Estimates only: a machine-learned model predicted what each named method would give, and no value below is a calculation or measurement. Some random noise has been added.

Question: For a vacancy on the S sublattice paired with Ti at a site normally held by Zn at nearest-neighbour distance in zinc-blende ZnS (remark: all defects neutral), what is the binding energy in ML-HSE06? Answer: 1.6 eV.
The association energy (energy released on pairing, with all species neutral) that ML-HSE06 assigns to the 1NN complex of substitutional Ag on the Ti site with one Sc atom in place of a host Ti atom in TiO2 (I41/amd) is 0.13 eV.
For the Mo interstitial and a single N vacancy on neighbouring sites in BN (F-43m) (remark: all defects neutral), ML-HSE06 gives the pairwise binding energy as about 7.5 eV.
For Mo at an interstitial site and Sb substituting for Zn side by side in wurtzite ZnO, ML-HSE06 gives the complex binding energy (sum of the two neutral formation energies minus that of the neutral pair) as 2.1 eV.
The ML-HSE06 result for the pair stabilization energy (energy saved by combining two neutral defects into a neutral complex) of the nearest-neighbour configuration of an extra Ni atom between lattice sites and an interstitial Li atom in diamond is 2.8 eV.
The ML-HSE06 prediction for the neutral binding energy (referenced to the two isolated neutral defects, positive if pairing is favoured) of the 1NN complex of the Fe_Al substitutional defect with a single Al vacancy in rhombohedral LaAlO3 is 0.3 eV.
System: the P_Si substitutional defect paired with one Cd atom in place of a host Si atom at nearest-neighbour distance in Si3N4; functional: ML-HSE06; neutral-pair binding energy (positive when the pair is more stable than its separate neutral parts): about 5.08 eV.
Applied to Cu at an interstitial site adjacent to N at a site normally held by O in rhombohedral LaAlO3, ML-HSE06 gives the pair binding strength (energy by which the neutral pair lies below its separate neutral constituents) as 4.0 eV.
Based on ML-HSE06, the pair binding energy (neutral charge states, negative if unbound) for a defect pair in bixbyite Y2O3 with Ca at a site normally held by Y next to an extra W atom between lattice sites is estimated at 4.4 eV.
Here the pair binding energy for a defect pair in zircon, ZrSiO4 with the V_Zr defect next to the Ge_Si substitutional defect (remark: all defects neutral) is given by ML-HSE06 as -0.31 eV.
For the pairing energy (isolated neutral defects minus neutral pair, positive if bound) for monolayer WSe2 containing the B adatom and an extra Zr atom on the monolayer as nearest neighbours, the ML-HSE06 value is 2.9 eV.
What does ML-HSE06 give for the binding energy (neutral pair relative to its separate neutral parts, positive if bound) of Ga on the Zr sublattice next to the Se-on-O substitution in ZrO2? about 1.6 eV.
For a system consisting of the nearest-neighbour configuration of substitutional As on the O site and interstitial C in monoclinic HfO2, the ML-HSE06 binding energy (drop in energy from two distant neutral defects to one neutral pair) is 1.4 eV.
As for Si at a site normally held by O directly beside the La vacancy in La2O3, the neutral-pair binding energy with ML-HSE06 comes out at 4.9 eV.
If ML-HSE06 is used for a single Si atom replacing O and one Zr atom in an interstitial position in adjacent positions in the SrTiO3 (I4/mcm) lattice, the resulting neutral-pair binding energy is about 2.0 eV.
